Rough figures, taken from calculations and perturbed at random

bcc Ta, migration of the Ag_Ta–v_Ta pair
functional: approximate r2SCAN
migration barrier (in all three dimensions): 0.57 eV

wurtzite ZnO (P63mc), N on O's site next to Na on Zn's site
functional: approximate HSE06
transition level above valence band (+2/-1): 0.41 eV

wurtzite AlN, (Hf_Al + v_N) complex
functional: approximate HSE06
binding energy (positive if they attract) (Fermi level at the valence band's top): -1.73 eV

anatase TiO2, migration of the W_Ti–v_Ti pair, 2- charge state
functional: approximate HSE06
migration barrier (along [1 0 0]): 2.82 eV

α-Al2O3 (No. 167), (Ga_Al + H_i) complex
functional: approximate HSE06
binding energy (positive if they attract) (between neutral defects): 0.04 eV

HfO2 (Pca21), F on O's site next to a vacancy of O
functional: approximate HSE06
transition level above valence band (+3/+2): 3.63 eV

h-BN, C_N
functional: approximate HSE06
transition level above valence band (+1/0): 0.08 eV

4H-SiC, (Mg_Si + O_C) complex
functional: approximate HSE06
binding energy (positive if they attract) (Mg_Si(-2) + O_C(+1) → Mg_Si–O_C(-1)): 2.92 eV

rutile SnO2 (No. 136), (Sb_Sn + v_O) complex
functional: approximate HSE06
transition level above valence band (+3/+1): 1.88 eV

cubic BAs (No. 216), (As_B + H_i) complex
functional: approximate HSE06
transition level above valence band (0/-1): 0.99 eV

β-Si3N4, interstitial Ge (Ge_i) diffusion, 2+ charge state
functional: approximate HSE06
migration barrier (along [0 0 1]): 0.11 eV

monoclinic ZrO2 (P21/c), Si on Zr's site next to a vacancy of O
functional: approximate HSE06
binding energy (positive if they attract) (between neutral defects): 0.53 eV

zinc-blende ZnS, (Ag_Zn + v_Zn) complex
functional: approximate HSE06
remark: Ag_Zn–v_Zn(+1) can rearrange into a lower defect; the host may rearrange around Ag_Zn–v_Zn(+1); the host may rearrange around Ag_Zn–v_Zn(0); Ag_Zn–v_Zn can rearrange into a lower defect
transition level above valence band (+1/0): 0.21 eV

bixbyite In2O3 (No. 206), (N_O + Si_In) complex
functional: approximate HSE06
binding energy (positive if they attract) (N_O(-1) + Si_In(+1) → N_O–Si_In(0)): 0.58 eV

garnet Y3Al5O12, interstitial Pd (Pd_i) diffusion, neutral charge state
functional: approximate r2SCAN
migration barrier (in all three dimensions): 0.57 eV

ZB GaAs, (N_As + S_As) complex
functional: approximate HSE06
remark: the host may rearrange around N_As–S_As(-1)
binding energy (positive if they attract) (N_As(0) + S_As(+1) + 2 e⁻ → N_As–S_As(-1)): 0.19 eV